Summary
Pb₀.₈₈Sn₀.₁₂Se (lead tin selenide)
ML-estimated static dielectric constant: 370
Summary
YGe₅Ir (P4/mmm)
ML-estimated Vickers hardness: 4.7 gigapascals
Summary
Si₀.₉Ir₀.₁
ML-estimated highest phonon frequency ω_max: 59 meV
Summary
Mn₂B₂Rh
ML-estimated shear modulus: 129 gigapascals